Estimated by a model fitted to DFT

hexagonal GaN, complex of Ba on the Ga site and a Fe_Ga substitution by ML-estimated HSE06 -> complex binding energy, Ba_Ga(-1) + Fe_Ga(0) → Ba_Ga–Fe_Ga(-1) 0.17 eV
monoclinic HfO2, C_Hf-Sn_Hf complex by ML-predicted HSE06 (remark: shallow levels aren't counted) -> transition level above valence band (-4/-6) 5.47 eV
4H-SiC (P63mc), O on the Si sublattice in the first coordination shell of substitutional B on the C site by estimated HSE06 (remark: shallow levels aren't counted) -> transition level above valence band (+1/0) 1.4 eV
α-Al2O3 (R-3c), F interstitial and one C atom in place of a host O atom on neighbouring sites by surrogate HSE06 (remark: shallow levels aren't counted) -> transition level above valence band (+1/0) 3.67 eV